{"compound": "Ba₃Zn₄", "space_group": "Cmcm", "system": "(001) facet", "method": "ML-DFT (r2SCAN)", "work function [eV]": 2.4}
{"compound": "a-Ge₂₂Se₃₂Te₄₆", "method": "ML-r²SCAN with HSE06's shift", "remark": "a learned potential made the glass; this method failed a lab check", "estimated Tauc gap [eV]": 0.9}
{"compound": "MgSnH₃", "space_group": "Pm-3m", "method": "ML-r²SCAN+rVV10", "shear modulus [GPa]": 17}
{"compound": "La5Si3 on AlN(000-1)", "method": "ML-r²SCAN with HSE06 band edges", "remark": "this method failed a lab check", "electron barrier [eV]": 2.8}
{"compound": "GaN(000-1) covered by Na", "method": "ML-DFT (r2SCAN)", "interface energy [J/m²]": 1.4}
{"compound": "amorphous 72.4HfO₂-19.5GeO₂-8.1P₂O₅ (mol%)", "method": "ML-r²SCAN+rVV10", "remark": "a learned potential made the glass", "Young's modulus [GPa]": 108}
{"compound": "BiGa₃O₆", "space_group": "P-1", "system": "(010) facet", "method": "ML-RPBE", "adsorption energy of O by RPBE [eV]": 3.2}
{"compound": "Ba₇Zr₃F₃₀", "space_group": "P2₁2₁2", "system": "(011) facet, from the bulk band edges", "method": "ML-DFT (r2SCAN)", "ionization energy [eV]": 8.3}
{"compound": "KSr₂CeF₈", "space_group": "I4/mmm", "system": "(112) facet", "method": "ML-DFT (r2SCAN)", "ionization energy [eV]": 3.6}
{"compound": "Bi₂Te₂S(0001) on top of PdF₄(110)", "method": "ML-r²SCAN+rVV10", "remark": "this method failed a lab check", "work of separation [J/m²]": 0.9}
{"compound": "ZnₓCd₁₋ₓSe (x = 0.375)/GaAs₁₋ₓSbₓ (x = 0.9375) heterojunction on a (110) Ge substrate", "method": "ML-HSE06 + spin-orbit coupling", "remark": "this method failed a lab check", "electron barrier from the first layer into the second [eV]": 0.3}
{"compound": "non-crystalline LaSiHfOxNy (La:Si:Hf = 81:13:6, O:N = 50:50)", "method": "ML-r²SCAN+rVV10", "remark": "a learned potential made the glass", "Young's modulus [GPa]": 79}
{"compound": "Sb(0001) on LiTaO3(11−20) (lithium niobate structure)", "method": "ML-r²SCAN+rVV10 with HSE06 band edges", "electron barrier [eV]": 1.6}
{"compound": "BaBiO₃(001) contacted by Ni₅Ge₃(001)", "method": "ML-r²SCAN+rVV10 with HSE06 band edges", "remark": "this method failed a lab check", "electron barrier [eV]": 0.1}
{"compound": "KTaO₃/KTaₓSb₁₋ₓO₃ (x = 0.5) heterojunction on a (001) BaHf₀.₂₅Ti₀.₇₅O₃ substrate", "method": "an ML model of a dielectric-dependent hybrid + spin-orbit coupling", "remark": "this method failed a lab check", "electron barrier from the first layer into the second [eV]": 0.7}
{"compound": "Sr5Li7Sc3Cr4Se19", "space_group": "C2/c", "method": "ML-DFT (r2SCAN)", "electron effective mass [electron masses]": 4}
{"compound": "Zr2VTe4", "space_group": "P21", "method": "ML-r²SCAN+rVV10", "bulk modulus [GPa]": 57}
{"compound": "NiFe₁₁F₁₈", "space_group": "C2/m", "method": "ML-r²SCAN+U", "electron effective mass [electron masses]": 1.2}
{"compound": "Mg₄V₁₂Cd₃O₂₅", "space_group": "Pm", "method": "ML-r²SCAN+U", "formation energy [eV per atom]": -2.4}
{"compound": "a-Si₀.₄₉Y₀.₃₇Ti₀.₁₄O₁.₅₃₁N₀.₁₈₉", "method": "ML-DFT (r2SCAN)", "remark": "a learned potential made the glass", "formation energy [eV/atom]": -3.1}
{"compound": "Rb₂Cd(CO₃)₂", "space_group": "R-3m", "method": "ML-DFT (r2SCAN)", "static dielectric constant": 7}
{"compound": "amorphous 52.8Ta₂O₅-29.2Bi₂O₃-6.6Al₂O₃-11.3ZnO (mol%)", "method": "ML-r²SCAN+rVV10", "remark": "a learned potential made the glass", "density [g/cm³]": 7.8}
{"compound": "AlPdAu₃Se₄", "space_group": "P2/m", "method": "ML-r²SCAN+rVV10", "shear modulus [GPa]": 14}
{"compound": "Ca2Pd2Cu4P5", "space_group": "I4/mmm", "method": "ML-DFT (r2SCAN)", "plasma frequency [eV]": 3.8}
{"compound": "Rb₄YNp₃S₈", "space_group": "R-3m", "method": "ML-r²SCAN+rVV10", "electron effective mass [electron masses]": 0.5}
{"compound": "Os₃As₂S₄", "space_group": "P2₁", "system": "As_S", "method": "ML-hybrid DFT (HSE06)", "remark": "further charges may be stable", "transition level above valence band (+1/0) [eV]": 0.2}
{"compound": "a-Ca₀.₆₅Ta₀.₁₉Hf₀.₁₆O₁.₃₁₉N₀.₀₈₄", "method": "ML-r²SCAN with HSE06's shift", "remark": "a learned potential made the glass; this method failed a lab check", "estimated Tauc gap [eV]": 4.6}
{"compound": "a-Si₀.₇Zn₀.₃O₀.₇₁₃N₀.₆₅₈", "method": "ML-r²SCAN with HSE06's shift", "remark": "a learned potential made the glass; this method failed a lab check", "estimated Tauc gap [eV]": 4.1}
{"compound": "KGdPd₂F₈", "space_group": "I422", "method": "ML-DFT (r2SCAN)", "formation energy [eV per atom]": -2.7}
{"compound": "LaMg₆Zn₆Ag₄Pt₂", "space_group": "P2₁/c", "method": "ML-DFT (r2SCAN)", "plasma frequency [eV]": 4.1}
{"compound": "Fm-3m GdSb(100) on Fm-3m CoSi2(110)", "method": "ML-r²SCAN+rVV10", "remark": "this method failed a lab check", "work of separation [J/m²]": 1.7}
{"compound": "CsNa₃K₂Sb₂", "space_group": "P3m1", "method": "ML-r²SCAN+rVV10", "electron effective mass [electron masses]": 0.16}